Machine-learning estimates, not calculations

{"formula": "alpha-Al2O3", "case": "lithium-yttrium pair (Li_Al–Y_Al)", "xc": "ML-estimated HSE06", "pair binding energy (Li_Al^{1+} + Y_Al^{0} ⇌ (Li_Al–Y_Al)^{1+}, > 0 is attractive) [eV]": 0.77}